Estimated by a model fitted to DFT

When cubic Ta(100) on an orthorhombic CaTi₂O₄(001) substrate is calculated with ML-estimated r2SCAN+rVV10, the work of separation is 2.5 J/m².
When cubic Ni₃Ge(110) on a cubic Cu₂O(110) substrate is calculated with ML-estimated r2SCAN+rVV10 (remark: this method failed a lab check: work of separation), the work of separation is 3.02 J/m².
We ran ML-estimated r2SCAN+rVV10 on P6222 NbGe2(10-11) on C2/m Ni3Sn4(100) and found that its work of separation is 2.64 J/m².
We ran ML-estimated r2SCAN+rVV10 on tetragonal Ta₃B₂(110) on a hexagonal Zr₅Si₃(101̄0) substrate and found that its work of separation is 4.99 J/m².
When hexagonal Ru₇B₃(112̄0) on a rhombohedral RbHoSe₂(101̄4) substrate is calculated with ML-estimated r2SCAN+rVV10 (remark: this method failed a lab check: work of separation), the work of separation is 1.54 J/m².
When hexagonal Ti(101̄1) on an orthorhombic LaRhO₃(110) substrate is calculated with ML-estimated r2SCAN+rVV10 (remark: this method failed a lab check: work of separation), the work of separation is 5.55 J/m².
We ran ML-estimated r2SCAN+rVV10 on tetragonal TaNi₂(112) on a tetragonal HfSiO₄(110) substrate (remark: this method failed a lab check: work of separation) and found that its work of separation is 1.29 J/m².
When Fm-3m Na2Se(110) on Fm-3m Rb2PtCl6(110) is calculated with ML-estimated r2SCAN+rVV10, the work of separation is 0.32 J/m².
We ran ML-estimated r2SCAN+rVV10 on cubic HfW₂(111) on a tetragonal W₅Si₃(101) substrate and found that its work of separation is 5.48 J/m².
When hexagonal Pt₂B(0001) on a cubic ScB₁₂(110) substrate is calculated with ML-estimated r2SCAN+rVV10, the work of separation is 4.07 J/m².
We ran ML-estimated r2SCAN+rVV10 on tetragonal NbPd₃(001) on a tetragonal Zr₃Ge(100) substrate and found that its work of separation is 3.93 J/m².
When Pnma Sb2Se3(101) on P-3m1 CaCd2P2(10-11) is calculated with ML-estimated r2SCAN+rVV10, the work of separation is 0.48 J/m².
We ran ML-estimated r2SCAN+rVV10 on trigonal Ta₂C(011̄1) on a cubic Si(100) substrate (remark: this method failed a lab check: work of separation) and found that its work of separation is 2.93 J/m².
When cubic TbMg(100) on a rhombohedral Zr₃O(101̄1) substrate is calculated with ML-estimated r2SCAN+rVV10, the work of separation is 2.63 J/m².
We ran ML-estimated r2SCAN+rVV10 on cubic ThP(100) on an orthorhombic BaTiO₃(010) substrate (remark: this method failed a lab check: work of separation) and found that its work of separation is 1.56 J/m².
When cubic Pd₃Sn(100) on a cubic Rh(110) substrate is calculated with ML-estimated r2SCAN+rVV10, the work of separation is 3.75 J/m².
We ran ML-estimated r2SCAN+rVV10 on cubic Ge(110) on a tetragonal CuAlSe₂(101) substrate and found that its work of separation is 1.04 J/m².
When tetragonal HfSiS(001) on a tetragonal AgGaSe₂(101) substrate is calculated with ML-estimated r2SCAN+rVV10 (remark: this method failed a lab check: work of separation), the work of separation is 0.33 J/m².
We ran ML-estimated r2SCAN+rVV10 on Pm-3m TlBr(100) on Fm-3m Cs2TeBr6(100) and found that its work of separation is 0.2 J/m².
When cubic TiTc(110) on an orthorhombic LaYO₃(001) substrate is calculated with ML-estimated r2SCAN+rVV10 (remark: this method failed a lab check: work of separation), the work of separation is 2.05 J/m².
We ran ML-estimated r2SCAN+rVV10 on Pt(001)/YTaO₄(010) (M′-fergusonite structure) (remark: this method failed a lab check: a work of adhesion's change between two substrates) and found that its work of separation is 0.85 J/m².
When Imm2 Cu2SnTe3(010) on Pm-3m CsPbBr3(100) is calculated with ML-estimated r2SCAN+rVV10 (remark: this method failed a lab check: work of separation), the work of separation is 0.33 J/m².
When cubic TiRu(110) on a cubic Pd(100) substrate is calculated with ML-estimated r2SCAN+rVV10, the work of separation is 4.95 J/m².
We ran ML-estimated r2SCAN+rVV10 on cubic Ag(111) on a cubic ScRh₃(111) substrate and found that its work of separation is 3.04 J/m².
When tetragonal SeO₂(100) on a rhombohedral ZnGeO₃(0001) substrate is calculated with ML-estimated r2SCAN+rVV10, the work of separation is 0.42 J/m².
We ran ML-estimated r2SCAN+rVV10 on cubic Mg₃NF₃(100) on a cubic InSb(100) substrate and found that its work of separation is 0.52 J/m².
When orthorhombic Y₃Ge₅(001) on a tetragonal WSi₂(101) substrate is calculated with ML-estimated r2SCAN+rVV10, the work of separation is 2.16 J/m².
When P4/nmm LaSF(001) on F-43m CdS(110) is calculated with ML-estimated r2SCAN+rVV10, the work of separation is 0.73 J/m².
We ran ML-estimated r2SCAN+rVV10 on cubic PrHg(111) on a trigonal SrMg₂N₂(0001) substrate (remark: this method failed a lab check: work of separation) and found that its work of separation is 1.34 J/m².
When tetragonal CoPt(001) on a cubic LaPb₃(100) substrate is calculated with ML-estimated r2SCAN+rVV10, the work of separation is 2.88 J/m².
We ran ML-estimated r2SCAN+rVV10 on rhombohedral RbLuS₂(101̄4) on a cubic AgI(111)B substrate and found that its work of separation is 0.34 J/m².
We ran ML-estimated r2SCAN+rVV10 on cubic BP(100) on a tetragonal SnO₂(100) substrate and found that its work of separation is 2.06 J/m².